{"compound": "Ge2TeS", "space_group": "P2_1/m", "method": "ML-r2SCAN+rVV10", "predicted band gap [eV]": 0.60}
{"compound": "hafnium zirconium nickel antimonide Hf2ZrNi4Sb4", "space_group": "P4/nmm", "method": "ML-r²SCAN", "predicted band gap [eV]": 0.00}
{"compound": "La2Ga3Rh intermetallic", "space_group": "Pmm2", "method": "ML-r²SCAN", "predicted band gap [eV]": 0.00}
{"compound": "rubidium indium neptunium selenide Rb3In2NpSe6", "space_group": "P222_1", "method": "ML-r2SCAN+rVV10", "predicted band gap [eV]": 0.93}
{"compound": "manganese tin oxide Mn5SnO12", "space_group": "C2/m", "method": "ML-r2SCAN+U+rVV10", "predicted band gap [eV]": 2.01}
{"compound": "Sr15Dy2TeP6Pb4", "space_group": "I4_1/amd", "method": "ML-r2SCAN+rVV10", "remark": "4f levels left out", "predicted band gap [eV]": 0.19}
{"compound": "TiRhBe4", "space_group": "Cmmm", "method": "ML-r²SCAN", "predicted band gap [eV]": 0.00}
{"compound": "yttrium gold boride YAu2B28", "space_group": "P1", "method": "ML-r²SCAN", "predicted band gap [eV]": 0.00}
{"compound": "BaGa2N", "space_group": "I41/amd", "method": "ML-r2SCAN+rVV10", "predicted band gap [eV]": 0.00}
{"compound": "molybdenum gold silicide MoAu5Si4", "space_group": "P-1", "method": "ML-r2SCAN+rVV10", "predicted band gap [eV]": 0.00}
{"compound": "Ni2Co3Zn2 intermetallic", "space_group": "R-3m", "method": "ML-r²SCAN", "predicted band gap [eV]": 0.00}
{"compound": "Li2MgSiTe3S", "space_group": "Pna21", "method": "ML-r²SCAN", "predicted band gap [eV]": 2.35}